Surrogate-model predictions

ML-estimated r2SCAN+rVV10 run on Pnma InSbS3(001) on Pnma Ca2Ge(001) finished: interface separation energy = 1.6 J m⁻²
ML-estimated r2SCAN+rVV10 run on cubic YbHg(100)/orthorhombic MgTe2O5(001) interface (remark: this method failed a lab check: work of separation) finished: interface separation energy = 3.37 J m⁻²
ML-estimated r2SCAN+rVV10 run on orthorhombic CuTe(001)/antifluorite Ir2P(110) interface finished: interface separation energy = 1.31 J m⁻²
ML-estimated r2SCAN+rVV10 run on Fe(110)/CaWO4(001) (remark: this method failed a lab check: a work of adhesion's change between two substrates) finished: work of interfacial separation per unit area = 1.39 J m⁻²
ML-estimated r2SCAN+rVV10 run on Fd-3m HfW2(100) on Pm-3m TmIn3(100) finished: interface separation energy = 3.56 J m⁻²
ML-estimated r2SCAN+rVV10 run on hexagonal Li3As(0001)/orthorhombic CdP2(100) interface finished: interface separation energy = 0.86 J m⁻²
ML-estimated r2SCAN+rVV10 run on TaN(10-11) (P-6m2)/cubic LaPb3(110) interface finished: interface separation energy = 2.28 J m⁻²
ML-estimated r2SCAN+rVV10 run on inverse perovskite Ti3AlN(110)/hexagonal WN(10-10) interface finished: interface separation energy = 4.26 J m⁻²
ML-estimated r2SCAN+rVV10 run on fcc Cu(100)/tetragonal InGaSb2(001) [zincblende (100)] interface (remark: this method failed a lab check: work of separation) finished: interface separation energy = 1.7 J m⁻²
ML-estimated r2SCAN+rVV10 run on GdFeO3-type SrRuO3(010)/cubic LuS(100) interface finished: interface separation energy = 4.34 J m⁻²
ML-estimated r2SCAN+rVV10 run on cubic HfC(100)/tetragonal AgLaOS(001) interface (remark: this method failed a lab check: work of separation) finished: interface separation energy = 1.43 J m⁻²
ML-estimated r2SCAN+rVV10 run on tetragonal ZrSiS(001)/ζ-Fe2N-type W2C(101) interface finished: interface separation energy = 2.03 J m⁻²